Estimates from a network trained on simulations for real and hypothetical materials.

Calculations on Mg2AlCr3O8 in R-3m with ML-r²SCAN yield a predicted E_gap of 3.01 eV.
Calculations on Ti2Si in I4/mcm with ML-r²SCAN yield an electron-phonon resistivity at 300 K of 24.5 uOhm cm.
With ML-r²SCAN, we obtain for crystalline Pb3Mo/a-Al2O3, interfacial oxygen 2 nm⁻² (remark: a learned potential made the glass; this method failed a lab check) an eWF of 4.36 eV.
Calculations on O3Pt3Tl2 in P-1 with ML-r²SCAN yield a G-modulus of 17.0 GPa.
With ML-GGA-PBEsol, we obtain for the (010) facet of Y4NiS3 in P2/c a work function Φ of 2.87 eV.
Calculations on the InP/Ga0.8125In0.1875Sb heterojunction on InAs0.75P0.25(001) with ML-HSE06+SOC (remark: this method failed a lab check) yield a valence band step from the second layer to the first layer of -1.05 eV.
Calculations on SrLaCsSe3 in C2/m with ML-r²SCAN (remark: without LO-TO splitting) yield a highest optical phonon frequency at Γ of 171 cm⁻¹.
Calculations on KCdAlP2 in P2/m with ML-r²SCAN+rVV10 yield a formation energy from the elements of -0.60 eV atom⁻¹.
With an ML model of a dielectric-dependent hybrid+SOC, we obtain for the Pb0.5Sr0.5SnO3/PbZrO3 heterojunction on BaZrO3(001) (remark: this method failed a lab check) a valence band step from the second layer to the first layer of -0.34 eV.
Calculations on CdAu2SnS4 in C2/m with ML-HSE06+D3 yield a predicted E_gap of 1.02 eV.
Calculations on the Ag(110)–BiOI monolayer interface with ML-r²SCAN+rVV10 yield a rigid work of separation of 0.52 J/m^2.
With ML-r²SCAN+U, we obtain for the (11-1) facet of NiRuF5 in C2/c a surface formation energy of 0.58 J/m^2.
Calculations on the (110) facet of Si2BGe in Fm-3m with ML-r²SCAN yield a r²SCAN adsorption energy of H2O of -0.61 eV.
Calculations on La2IrCu in P4/m with ML-r²SCAN yield an electron-phonon resistivity at 300 K of 62 uOhm cm.
With ML-r²SCAN, we obtain for MnZrO4 in P1 an ε(0) of 25.3.
Calculations on the (11-24) facet of BaTe in P63/mmc with ML-r²SCAN yield an IP of 4.29 eV.